V2TeGa3 [P-6m2, hexagonal] was studied in ML-r2SCAN+rVV10, where its spin polarisation at Fermi level equals 1 %.
Within ML-r2SCAN, Co4TiSc [F-43m, cubic] is found to have an interband ε2 (1.5 eV) of 38.4.
PtNa2N2 [P-3m1, trigonal] (at a temperature of 300 K) was studied in ML-r2SCAN, where its tunnelling percent of conductivity equals 1.2.
Hf(i) in GaS [P6_3/mmc, hexagonal] was studied in ML-r2SCAN+rVV10, against HSE06's band edges, where its defect's deepest level, from the nearer band edge equals 0.99 eV.
Within ML-r2SCAN, SnCaTeO6 [P312, trigonal] is found to have a size of hydrostatic d of 0.00 pC/N.
Within ML-r2SCAN shifted to the HSE06 gap, AuLaTe [P4/nmm, tetragonal] is found to have a refractive index at long wavelengths of 4.04.
Within ML-r2SCAN, ThLa12Ge6N4 [P3m1, trigonal] is found to have a width of hyperbolic range of 0.000 eV.
The (014) surface of V12MnSn3 [Pmmm] was studied in ML-r2SCAN, where its tensile surface stress averaged over directions equals 1.43 N/m.
Within ML-r2SCAN shifted to the HSE06 gap, UTb3O6F3 [P6_3/m, hexagonal] is found to have a birefringence at long wavelengths of 0.062.
Within ML-r2SCAN, AlCo2LaP [I4mm, tetragonal] is found to have a lowest plasma frequency of 2.90 eV.
IrRhNiGa [Pmm2, orthorhombic] was studied in ML-r2SCAN, where its log moment slope with log volume equals 2.01.
Within ML-r2SCAN, CaRhBiCrO6 [Pc] is found to have a spin polarisation at Fermi level of 98 %.